formula & symmetry & system & method & remark & result \\
\hline
amorphous Hf65Si35 oxynitride with 15% N & - & - & ML-r2SCAN+rVV10 & a learned potential made the glass & formation energy -3.12 eV/atom \\
Zr$_2$AgLi$_3$Se$_6$ & C2/m & - & ML-r²SCAN & - & predicted band gap 1.01 eV \\
C$_4$H$_2$KN$_5$O$_6$(001) slab & P2$_1$/c & - & ML-r²SCAN & - & ionization potential 6.77 eV \\
junction between AlGaN (Al content 18.75%) and InAlN (In content 25%) on a (0001) AlN substrate & - & - & ML-HSE06+SOC & this method failed a lab check & electron barrier from the first layer into the second -0.28 eV \\
selenium in tantalum at 850 K & - & - & ML-r²SCAN & - & free energy of segregation to grain boundaries -1.65 eV \\
HfSe$_2$ monolayer contacted by Ga(010) & - & - & ML-r2SCAN+rVV10 & - & unrelaxed work of separation 0.61 J/m² \\
ScBiO$_2$ & P$\bar{1}$ & - & ML-HSE06 & - & predicted band gap 0.00 eV \\
In$_3$Ag$_2$ & P$\bar{3}$m1 & In/Ag site exchange, charge: 0 & ML-r²SCAN & - & energy to exchange two nearby atoms 0.54 eV \\